Machine-learning estimates, not calculations

monoclinic ZrO2, interstitial Li atom paired with one Li atom in an interstitial position at nearest-neighbour distance
functional: ML-predicted HSE06
defect-pair binding energy for Li_i(+1) + Li_i(+1) → Li_i–Li_i(+2): -0.02 eV

monoclinic HfO2 (space group P21/c), nearest-neighbor pair of Ti at a Hf site and Mo in place of one Hf atom
functional: estimated HSE06
association energy for Mo_Hf(+2) + Ti_Hf(0) → Mo_Hf–Ti_Hf(+2): 0.17 eV

α-Al2O3, V_Al defect adjacent to the Cr interstitial
functional: estimated HSE06
charge-neutral pair binding energy: 10.16 eV

wurtzite BeO (space group P63mc), nearest-neighbor pair of a Cr_i interstitial and a Mg atom occupying a Be site
functional: estimated HSE06
binding energy in the neutral charge state: 0.72 eV

InGaZnO4 (space group P2/m), single Zn vacancy and the Co_i defect side by side, an ordered alloy
functional: surrogate HSE06
binding energy (positive if they attract) (v_Zn(0) + Co_i(+2) → v_Zn–Co_i(+2)): 2.6 eV

zinc-blende GaAs (space group F-43m), first-neighbour pair formed by Se substituting for As and one Si atom in place of a host As atom
functional: ML-HSE06
pair binding energy for a Fermi level at mid-gap: 0.28 eV

wurtzite GaN, Be on Ga's site next to interstitial H
functional: ML-predicted HSE06
pair binding energy for a Fermi level at mid-gap: 1.64 eV

4H-SiC (space group P63mc), Ga on Si's site next to interstitial Cu
functional: surrogate HSE06
binding energy of the complex formed via Ga_Si(-1) + Cu_i(+1) → Ga_Si–Cu_i(0): 0.8 eV

wurtzite AlN, Hf_Al-Mo_Al complex
functional: surrogate HSE06
equilibrium binding energy at the valence band's top: -1.66 eV

β-Ga2O3 (space group C2/m), Se_O-Zn_Ga complex
functional: ML-predicted HSE06
charge-conserving binding energy for Se_O(0) + Zn_Ga(-1) → Se_O–Zn_Ga(-1): 0.23 eV

cubic diamond (C), single K interstitial immediately neighbouring O at an interstitial site
functional: ML-HSE06
complex binding energy with E_F at the conduction band's bottom: 3.52 eV

diamond-cubic Ge (space group Fd-3m), Si at a Ge site paired with a Co atom at an interstitial site
functional: surrogate HSE06
binding energy in the neutral charge state: 0.04 eV